crystal & space group & method & remark & result \\
\hline
orthorhombic Pd3TiF8 & No. 21 & ML-HSE & - & estimated band gap 1.97 eV \\
Pd3Te2(010) deposited on tetragonal PbTiO3(100) & - & ML-r2SCAN+rVV10 with HSE06 band edges & this method failed a lab check & electron barrier 1.17 eV \\